Learned estimates of DFT results for known or invented materials

Calculations on CsRbGa₂S₄ (space group C2/c, No. 15) with ML-DFT-r2SCAN yield a hole mass of 2.5 m_e. With ML-r2SCAN+rVV10, we obtain for BaAg₂SiSe₂S₂ (space group Fmm2, No. 42) a hole mass of 0.5 m_e. With ML-r2SCAN+U, we obtain for MnAlF₅ (space group C2/c, No. 15) a hole mass of 15 m_e. With ML-DFT-r2SCAN, we obtain for Na2Gd2Sn3O10 (space group I4/mmm) a hole mass of 2.2 m_e. With ML-HSE06 with spin-orbit coupling where it matters, averaged at 300 K, over all directions, we obtain for CdBe₄O₂S₃ (space group P3m1, No. 156) a mean hole mass in HSE06 of 0.8 mₑ. Calculations on TlGaCr₂O₈ (space group P-3, No. 147) with ML-DFT-r2SCAN yield a hole mass of 4 m_e. With ML-DFT-r2SCAN, we obtain for Zn2GeO3 (space group Pma2) a hole mass of 1.5 m_e. With ML-DFT-r2SCAN, we obtain for Mg7Cd16NiTe8O48 (space group P21/m) a hole mass of 7 m_e. With ML-r2SCAN+rVV10, we obtain for GaSbSiSe2 (space group P63mc) a hole mass of 0.5 m_e. With ML-DFT-r2SCAN, we obtain for Ac2O2S (space group P-3m1) a hole mass of 1.7 m_e. Calculations on C₂₆H₁₀F₂N₄Se₂ (space group P-1, No. 2) with ML-r2SCAN+rVV10 yield a hole mass of 3.1 m_e. With ML-DFT-r2SCAN, we obtain for CaLaGaS4 (space group Pnma) a hole mass of 1.2 m_e. With ML-r2SCAN+rVV10, we obtain for C16H16 (space group P-4n2) a hole mass of 4 m_e. With ML-r2SCAN+rVV10, we obtain for InSiTe3 (space group P-1) a hole mass of 0.7 m_e. Calculations on HoCrTeO6 (space group Cm) with ML-r2SCAN+U yield a hole mass of 8 m_e. With ML-r2SCAN+rVV10, we obtain for HgAt₂ (space group R-3m, No. 166) a hole mass of 0.8 m_e. With ML-DFT-r2SCAN, we obtain for Na₅AgGe₂S₇ (space group C2/c, No. 15) a hole mass of 2.5 m_e. With ML-DFT-r2SCAN, we obtain for KZnBP₂O₈ (space group C2/c, No. 15) a hole mass of 11 m_e. With ML-DFT-r2SCAN, we obtain for Y₂Te₄O₁₁ (space group P-3m1, No. 164) a hole mass of 2.9 m_e. With ML-DFT-r2SCAN, we obtain for LaBiHf2O7 (space group Cc) a hole mass of 4 m_e. With ML-r2SCAN+rVV10, we obtain for Ra2PO2N2H (space group Cmc21) a hole mass of 2.1 m_e. With ML-DFT-r2SCAN, we obtain for Sr₇Y₆F₃₁ (space group R3, No. 146) a hole mass of 13 m_e. Calculations on C6H5AsN2S2 (space group P-1) with ML-r2SCAN+rVV10 yield a hole mass of 4 m_e. With ML-DFT-r2SCAN, we obtain for Li₂Ba₆NF₁₁ (space group P-3m1, No. 164) a hole mass of 8 m_e. Calculations on KAl₂SbO₆ (space group Cmcm, No. 63) with ML-r2SCAN+rVV10, averaged at 300 K yield a mean hole mass of 3.0 mₑ. Calculations on Rb₃MnTl₃FeBr₁₀ (space group Pc, No. 7) with ML-r2SCAN+U yield a hole mass of 2.8 m_e. Calculations on Zn₄VSe₅ (space group R3m, No. 160) with ML-DFT-r2SCAN yield a hole mass of 4 m_e. With ML-r2SCAN+U, we obtain for Sb₂CoPtO₆ (space group P2₁/c, No. 14) a hole mass of 1.9 m_e. Calculations on Ca₃Fe₂Te₃Se₃O₁₈ (space group P-4, No. 81) with ML-DFT-r2SCAN yield a hole mass of 24 m_e. Calculations on RbNS2O4F2 (space group P21/c) with ML-DFT-r2SCAN yield a hole mass of 24 m_e. Calculations on CrO₃ (chromium(VI) oxide) (space group Amm2, No. 38) with ML-r2SCAN+rVV10 yield a hole mass of 4 m_e. With ML-r2SCAN+rVV10, we obtain for Sr3MgSi2O8 (space group C2/c) a hole mass of 5 m_e.